Properties predicted by machine learning:

a-Al₀.₄₉Si₀.₂₆Ti₀.₂₅O₁.₇₅ by ML-r2SCAN+rVV10 (remark: a learned potential made the glass) => modulus of elasticity 112 GPa
a-Si-N-C (16 at.% N and 10 at.% C, balance Si, 2.502 g/cc) by ML-r2SCAN+rVV10 (remark: a learned potential made the glass) => modulus of elasticity 150 GPa
a-Ni₀.₅₈N₀.₂₁P₀.₂₁ by ML-r2SCAN (remark: a learned potential made the glass; the modulus is about 15% above a fully relaxed glass's) => modulus of elasticity 123 GPa
amorphous Ti59Al41 oxide by ML-r2SCAN+rVV10 (remark: a learned potential made the glass) => modulus of elasticity 140 GPa
a-Pd₀.₆₂N₀.₁₉H₀.₁₄Si₀.₀₅ (1.729 g/cc) by ML-r2SCAN+rVV10 (remark: a learned potential made the glass) => modulus of elasticity 67 GPa
a-Ti₀.₇₇Ge₀.₁₄Bi₀.₀₉O₁.₉₆ by ML-r2SCAN+rVV10 (remark: a learned potential made the glass) => modulus of elasticity 105 GPa
amorphous silicon-nitrogen-hydrogen (68 at.% Si, 25 at.% N and 7 at.% H, 2.383 g/cc) by ML-r2SCAN+rVV10 (remark: a learned potential made the glass) => modulus of elasticity 129 GPa
a-Nb₀.₆₈Hf₀.₂₆Ta₀.₀₆O₂.₃₇ by ML-r2SCAN+rVV10 (remark: a learned potential made the glass) => modulus of elasticity 82 GPa
Cu₀.₅₁Y₀.₃₆Zr₀.₁₃ metallic glass by ML-r2SCAN (remark: a learned potential made the glass; the modulus is about 15% above a fully relaxed glass's) => modulus of elasticity 52.6 GPa
a-Zr₀.₃₉Ta₀.₃₇Zn₀.₁₆Al₀.₀₈O₁.₉₈ by ML-r2SCAN+rVV10 (remark: a learned potential made the glass) => modulus of elasticity 114 GPa
a-Ge₀.₅₂Zr₀.₂₆Sn₀.₂₂Ox by ML-r2SCAN+rVV10 (remark: a learned potential made the glass) => modulus of elasticity 89 GPa
a-H₀.₄Si₀.₃₄W₀.₁₈O₀.₀₈ (2.432 g/cc) by ML-r2SCAN+rVV10 (remark: a learned potential made the glass) => modulus of elasticity 135 GPa
a-Ge₀.₅₅S₀.₃₁P₀.₀₈Si₀.₀₆ by ML-r2SCAN+rVV10 (remark: a learned potential made the glass) => modulus of elasticity 54 GPa
a-Se₀.₄₅Sb₀.₂₅Ge₀.₂₃Al₀.₀₇ by ML-r2SCAN+rVV10 (remark: a learned potential made the glass) => modulus of elasticity 28.8 GPa
a-H₀.₅₄Ti₀.₄₆ (2.347 g/cc) by ML-r2SCAN+rVV10 (remark: a learned potential made the glass) => modulus of elasticity 163 GPa
a-Nb2O5-Ga2O3-Ta2O5-TiO2 (18.2 mol% TiO2, 10.9 mol% Ga2O3 and 10.9 mol% Ta2O5, balance Nb2O5) by ML-r2SCAN+rVV10 (remark: a learned potential made the glass) => modulus of elasticity 74 GPa
amorphous lanthanum aluminum oxynitride (La₀.₆₉Al₀.₃₁O₀.₇₅N₀.₅) by ML-r2SCAN+rVV10 (remark: a learned potential made the glass) => modulus of elasticity 85 GPa
Co₀.₆₅B₀.₂₅Mo₀.₁ metallic glass by ML-r2SCAN (remark: a learned potential made the glass; the modulus is about 15% above a fully relaxed glass's) => modulus of elasticity 198 GPa
amorphous Si35Ta27In26B12 oxide by ML-r2SCAN+rVV10 (remark: a learned potential made the glass) => modulus of elasticity 74 GPa
a-InSnGaOx (In:Sn:Ga = 51:39:10) by ML-r2SCAN+rVV10 (remark: a learned potential made the glass) => modulus of elasticity 117 GPa
a-Ta₀.₉La₀.₁O₂.₄ by ML-r2SCAN+rVV10 (remark: a learned potential made the glass) => modulus of elasticity 88 GPa
amorphous Sb42Sn37S21 oxide by ML-r2SCAN+rVV10 (remark: a learned potential made the glass) => modulus of elasticity 74 GPa
a-Te₀.₇₁Sb₀.₂Si₀.₀₉ by ML-r2SCAN+rVV10 (remark: a learned potential made the glass) => modulus of elasticity 19.2 GPa
a-Zn₀.₄₇Sn₀.₂₄Ge₀.₁₆Mg₀.₁₃O₁.₄ by ML-r2SCAN+rVV10 (remark: a learned potential made the glass) => modulus of elasticity 104 GPa
a-Sn₀.₆Ge₀.₂₅In₀.₁₅O₁.₉₃ by ML-r2SCAN+rVV10 (remark: a learned potential made the glass) => modulus of elasticity 110 GPa
a-Al₀.₄₈Si₀.₂₅Y₀.₁₇B₀.₁O₁.₆₃ by ML-r2SCAN+rVV10 (remark: a learned potential made the glass) => modulus of elasticity 102 GPa
a-Ge₀.₅₃Te₀.₂₈Se₀.₁₉ by ML-r2SCAN+rVV10 (remark: a learned potential made the glass) => modulus of elasticity 32.5 GPa
amorphous Zn40Ge31Hf21Sn8 oxide by ML-r2SCAN+rVV10 (remark: a learned potential made the glass) => modulus of elasticity 100 GPa
amorphous silicon magnesium boron oxynitride (Si₀.₅₄Mg₀.₂₅B₀.₂₁O₀.₅₃₆N₀.₇₄) by ML-r2SCAN+rVV10 (remark: a learned potential made the glass) => modulus of elasticity 147 GPa
a-In₀.₈Mg₀.₂O₁.₄ by ML-r2SCAN+rVV10 (remark: a learned potential made the glass) => modulus of elasticity 112 GPa
a-Sb₀.₃₇Se₀.₃₇Te₀.₂₆ by ML-r2SCAN+rVV10 (remark: a learned potential made the glass) => modulus of elasticity 19.9 GPa
amorphous W84Pb6Ta10 by ML-r2SCAN (remark: a learned potential made the glass; the modulus is about 15% above a fully relaxed glass's) => modulus of elasticity 189 GPa